# Estimates from a network trained on simulations for real and hypothetical materials (not first-principles results)

With ML-r²SCAN, we obtain for the titanium tin oxide TiSnO4 (I4_1/amd, #141) a predicted E_g of 2.85 eV.
Calculations on a vacancy on the W sublattice (V_W) in silver tin tungsten selenide Ag6SnWSe8 (F-43m, #216) with ML-HSE (remark: further charges may be stable) yield a charge-state transition level (0/-1) referenced to the VBM of 0.74 eV.